At the ML-r2SCAN meta-GGA level, Al3 La1 Ru1 [Cmcm] shows an electronic density of states at the Fermi level N(E_F) of 0.49 per eV per atom. At the ML-r2SCAN meta-GGA level, Ag2 Ga1 Zr1 [Fm-3m] shows an electronic density of states at the Fermi level N(E_F) of 0.34 per eV per atom. At the ML-r2SCAN meta-GGA level, Ag1 Co1 [Pm-3m] shows an electronic density of states at the Fermi level N(E_F) of 0.52 per eV per atom. According to ML-r2SCAN meta-GGA, Zn2MoMg3 [Cmc21] has an electronic density of states at the Fermi level N(E_F) of 0.41 per eV per atom. According to ML-r2SCAN meta-GGA, Au1 Ca1 Mg3 [P2_1/m] has an electronic density of states at the Fermi level N(E_F) of 0.44 per eV per atom. At the ML-r2SCAN meta-GGA level, Ca6 Cu2 Si7 [C2/m] shows an electronic density of states at the Fermi level N(E_F) of 0.27 per eV per atom. At the ML-r2SCAN meta-GGA level, Co3W2Ni [P4/mmm] shows an electronic density of states at the Fermi level N(E_F) of 0.61 per eV per atom. According to ML-r2SCAN meta-GGA, Ba4 Ga1 Zn2 [I4/mmm] has an electronic density of states at the Fermi level N(E_F) of 0.8 per eV per atom. At the ML-r2SCAN meta-GGA level, Au3 Mg2 Zn5 [Cmc2_1] shows an electronic density of states at the Fermi level N(E_F) of 0.27 per eV per atom. At the ML-r2SCAN meta-GGA level, Cu3 Mg3 Pd2 [Pmmm] shows an electronic density of states at the Fermi level N(E_F) of 0.32 per eV per atom. According to ML-r2SCAN meta-GGA, Al12 Te1 [P-1] has an electronic density of states at the Fermi level N(E_F) of 0.38 per eV per atom. According to ML-r2SCAN+U, Ni4 O23 P5 Ru2 [I4_1/amd] has an electronic density of states at the Fermi level N(E_F) of 0.19 per eV per atom. At the ML-r2SCAN meta-GGA level, Pt2 Sc2 Sn15 [R-3m] shows an electronic density of states at the Fermi level N(E_F) of 0.42 per eV per atom. At the ML-r2SCAN meta-GGA level, La9Y3SiRu6 [P6/mmm] shows an electronic density of states at the Fermi level N(E_F) of 0.60 per eV per atom. At the ML-r2SCAN meta-GGA level, Fe3 Ir7 Ni7 Ru14 Y21 [P4mm] shows an electronic density of states at the Fermi level N(E_F) of 0.44 per eV per atom. According to ML-r2SCAN meta-GGA, Ru3 Si2 Zn1 [P-3m1] has an electronic density of states at the Fermi level N(E_F) of 0.53 per eV per atom.